Neural-network predictions for materials that may not exist

Compound	Space group	System	Method	Surface energy σ [J/m^2]
PbZnCd4O4(BO3)2	Pnma	(301) surface	ML-DFT (r2SCAN)	0.85
(20-1)-oriented monoclinic Fe<sub>5</sub>Ga<sub>2</sub>Si surface	C2/m, monoclinic	-	ML-DFT (r2SCAN)	1.69
(110)-oriented tetragonal Zr<sub>4</sub>BiSb surface	I4mm, tetragonal	-	ML-DFT (r2SCAN)	1.25
(102)-oriented tetragonal La<sub>4</sub>SnSb<sub>2</sub>Te surface	I-42m, tetragonal	-	ML-r²SCAN+rVV10	0.87